Formula, Space group, Functional, Result
NiIn4Ge2, R-3m, ML-r²SCAN, modulus of rigidity (G) 25.0 GPa
Sr3HfIn3Ga3Ni3, P-1, ML-r²SCAN, predicted band-gap energy 0.00 eV